Task: estimate the ML-r2SCAN+rVV10 result for amorphous Al65Si31B4 oxynitride with 5% N (remark: a learned potential made the glass).
Answer: formation energy -2.97 eV/atom

Task: estimate the ML-r2SCAN+rVV10 result for amorphous In65Li25Ga10 oxide (remark: a learned potential made the glass).
Answer: formation energy -1.87 eV/atom